Estimates, from a fitted model

# ML-estimated bandgap [electron volts]; ML-estimated modulus of compression [GPa]
Bi2Te1.46S1.54 is 0.23 40.8
KSr3SiPSe8 is 2.6 32.5
Nd1.8Ho0.2ScNbO7 is 3.8 145
SmEu(TaO4)2 is 4.2 166
CsAlSn2S6 is 2.8 22.5
Li0.5Ge0.3Sn0.7Pb1.75S4 is 1.7 34.7
Co2Ru2O7 is 0.40 191
Re3S7Br7 is 1.4 17.0